Estimates, from a fitted model

# ML-estimated coefficient of linear thermal expansion [ppm/K]; ML-estimated total thermal conductivity [W m⁻¹ K⁻¹]; ML-estimated bulk modulus [GPa]; ML-estimated enthalpy of formation [eV/atom]; ML-estimated temperature of fusion [K]
HoGaSn 15.3, 17.8, 68, -0.64, 1371
Ba3GeO4F2 13.7, 1.53, 72, -3.17, 1712
LaTl5Cu2N12O24 23.9, 1.19, 25.9, -0.54, 589
MoPbW2O8 6.6, 2.55, 125, -2.01, 1381
BaGa2CS2 12.8, 2.11, 55, -0.99, 1373
RbS2 34.4, 0.88, 14.1, -0.81, 664
YBiWO6 7.7, 1.75, 111, -2.49, 1611
cubic MnCo1.1Fe0.9O4 (Fd-3m) 9.7, 5.4, 169, -1.72, 1674